Estimated by a model fitted to DFT

fcc Cu(100) on top of tetragonal LaCuOS(001) by ML-r2SCAN+rVV10 (remark: this method failed a lab check: work of separation) → work of separation 1.9 J/m²
cubic ZrN(100) on top of tetragonal TaAs(103) by ML-r2SCAN+rVV10 → work of separation 1.7 J/m²
hexagonal NbSe₂(0001) on top of cubic Rb₂SnCl₆(111) by ML-r2SCAN+rVV10 (remark: this method failed a lab check: work of separation) → work of separation 0.3 J/m²
monoclinic ZnV₂O₆(201) on top of tetragonal PbTiO₃(210) by ML-r2SCAN+rVV10 → work of separation 1.5 J/m²